Machine-learning estimates, not calculations

formula, functional, remark, interfacial work of separation [J/m2]
ScNiSb (110)/ZnSnAs2 (110) interface, estimated r2SCAN+rVV10, -, 2.1
P63/mmc Ti3SiC2(0001) on P6/mmm HfB2(0001), estimated r2SCAN+rVV10, -, 7.8
YB2 (11-20)/PrPt2 (110) interface, estimated r2SCAN+rVV10, -, 3.4
P63/mmc Ho(0001) on P-3m1 Mg3Nb6O11(0001), estimated r2SCAN+rVV10, this method failed a lab check: work of separation, 2.6
YPt3 (110)/MoP (10-10) interface, estimated r2SCAN+rVV10, -, 3.7
Li (110) on a Ti-terminated Ti2SC (0001) substrate, estimated r2SCAN+rVV10, "this method has passed no lab check, and failed one on pairs that react", 2.1
RuO2 (110)/LuMg (111) interface, estimated r2SCAN+rVV10, -, 5.3
Mg (10-10)/RaF2 (111) interface, estimated r2SCAN+rVV10, this method failed a lab check: work of separation, 0.6